Machine-learning estimates, not calculations

[ML-estimated HSE06] m-HfO2, H interstitial immediately neighbouring the Be-on-Hf substitution: binding energy (attraction positive) for Be_Hf(-2) + H_i(+1) → Be_Hf–H_i(-1) = 1.56 eV
[surrogate HSE06] diamond-cubic Ge in Fd-3m, C on Ge's site next to Te on Ge's site: binding energy of the +2 complex = -0.21 eV
[ML-predicted HSE06] wurtzite AlN in P63mc, single Mg atom replacing Al immediately neighbouring one Na atom in place of a host Al atom: energy gain upon Mg_Al(0) + Na_Al(0) → Mg_Al–Na_Al(0) = 0.63 eV
[ML-HSE06] crystalline InGaZnO4, with Ga and Zn ordered in rows, Ca on the Zn site paired with a Ga vacancy: binding energy (positive if they attract) (Ca_Zn(0) + v_Ga(-3) → Ca_Zn–v_Ga(-3)) = 0.24 eV